# Surrogate-model predictions for real and hypothetical materials (not simulated directly)

crystal  space group  system  functional  remark  ionization energy [eV]
triclinic Ti$_{4}$C$_{7}$SeO$_{24}$  P$\bar{1}$, triclinic  (112) face  ML-r2SCAN+rVV10  -  7.69
orthorhombic Ba$_{2}$Sr$_{4}$Sn$_{3}$O$_{12}$  Imma, orthorhombic  (101) face  ML-r²SCAN  -  4.14
Sr3Fe2O6  I4/mmm  (112) surface  ML-r²SCAN  -  3.70
tetragonal Tl$_{2}$BeSiTe$_{4}$  I$\bar{4}$2m, tetragonal  (112) face  ML-r2SCAN+rVV10  -  5.07
Cs2CaEuBi2  P-4m2  (001) surface  ML-r2SCAN+rVV10  -  1.46
orthorhombic CaTa$_{2}$O$_{6}$  Pbcn, orthorhombic  (010) face  ML-r²SCAN  -  7.74
orthorhombic BeZnBiI  Pmma, orthorhombic  (001) face  ML-r2SCAN+rVV10  -  4.77
hexagonal Nb$_{2}$O$_{5}$  P6$_{3}$/mmc, hexagonal  (11$\bar{2}$4) face  ML-r²SCAN  -  7.40
Ra2OSe  Pmmn  (001) surface  ML-r²SCAN  -  3.56
orthorhombic NdYI$_{3}$Br$_{3}$  Cmcm, orthorhombic  (001) face  ML-r2SCAN+rVV10  4f levels left out  6.86
MnGe2Se4  P21/m  (121) surface  ML-r²SCAN  -  5.17
NaPtAsSeS  P21  (001) surface  ML-r2SCAN+rVV10  -  4.37